Machine-learning estimates, not calculations

Q: What does ML-hybrid DFT (HSE06) give for the Ta–C complex (Ta_Hf–C_i) in o-hafnium(IV) oxide (#29)?
A: The complex binding energy for neutral defects (positive means attraction) is 1.68 eV.

Q: What does ML-DFT (r2SCAN) give for As migration by the interstitial mechanism in SiC (P63mc) (4H, charge +1)?
A: The migration barrier is 2.28 eV.

Task: estimate the surrogate hybrid DFT (HSE06) result for C on O's site next to Te on O's site in α-Al2O3 (R-3c) (remark: shallow levels aren't counted).
Answer: (6+/4+) level relative to the valence band maximum 0.98 eV